Every entry in this file is a machine-learned estimate of what the listed functional would return, not a calculated or measured result. Some random noise has been added.

The ML-estimated HSE06 value of the pair binding strength (energy by which the neutral pair lies below its separate neutral constituents) for the nearest-neighbour pair of substitutional Pd and Cl at an interstitial site in silicon is 1.8 eV.
If ML-estimated HSE06 is used for a single S interstitial and substitutional Se on the O site side by side in bixbyite Sc2O3, the resulting binding energy (energy released when two neutral defects form a neutral pair) is about 0.3 eV.
If you need the defect-defect binding energy for Sr substituting for Ge next to the C_i defect in GeO2 (P3121) (remark: all defects neutral), ML-estimated HSE06 gives 4.1 eV.
We report the ML-estimated HSE06 complex binding energy (sum of the two neutral formation energies minus that of the neutral pair) for the 1NN complex of the P_As substitutional defect with one Fe atom in an interstitial position in zinc-blende BAs as 1.03 eV.
Next is the O vacancy as a nearest neighbour of substitutional C on the Sn site in SnO2 (P42/mnm), where ML-estimated HSE06 puts the defect binding energy (pair and separate parts all uncharged, positive means bound) at 1.00 eV.
Applied to WC-ended W2C(110) (ζ-Fe2N structure) covered first with C impurities at 1.3e15 cm⁻² and then with RuAl(110) (remark: this method has passed no lab check, and failed one on pairs that react), ML-estimated r2SCAN+rVV10 gives the work of separation after relaxation as 3.1 J/m2.
[ML-estimated HSE06] The neutral-state binding energy for one Ga atom in place of a host Ge atom next to a single Ag interstitial in SiGe, ordered as zinc blende (the real alloy is random) is 1.34 eV.
Going by ML-estimated r2SCAN, the bulk-to-interface segregation energy for Mn at an interstitial site in the interfacial region of YNi/Ge(110) (remark: an idealized interface) should be -2.4 eV.
According to ML-estimated r2SCAN, the relaxed adhesion energy (work per area to split the interface, minimized over which surface keeps the impurity) for the Mo(110)/matlockite-type LaOCl(001) interface after the addition of O at a coverage of 0.75 ML (remark: not checked against measurements) equals 0.2 J/m2.
We consider an extra N atom between lattice sites placed at the Lu-on-Si(111) interface (remark: an idealized interface), for which the ML-estimated r2SCAN segregation energy (best interface site versus semiconductor bulk, negative values favour pile-up) is -2.01 eV.
With exchange and correlation described by ML-estimated HSE06, the pair stabilization energy (energy saved by combining two neutral defects into a neutral complex) for the 1NN complex of substitutional vanadium on the C site with the Co-on-C substitution in diamond is 4.3 eV.
The predicted relaxed separation work (lower of the values for leaving the impurity on the film or on the substrate) for rock salt-type ZrN(001) coated with Li(110), with S at a coverage of 1.17 ML at the boundary (remark: not checked against measurements), using ML-estimated r2SCAN, is about 0.3 J/m².
The ML-estimated r2SCAN number for the relaxed interfacial work of separation of the NiAl(110)/N-ended TaN(10-12) (tungsten carbide structure) boundary decorated with 5.8 F atoms per square nanometre (remark: not checked against measurements) is about 0.3 J/m².
Q: What is the ML-estimated HSE06 defect-defect binding energy for an interstitial Pt atom with W on a host lattice site as its nearest neighbour in germanium (remark: all defects neutral)? A: about 1.4 eV.
Within ML-estimated r2SCAN+rVV10, the relaxed interfacial work of separation for the Bi(0001)/C49-type HfSi2(111) interface after the addition of H at an areal density of 12.3 nm^-2 (remark: this method has passed no lab check, and failed one on pairs that react) comes to 0.4 J/m².
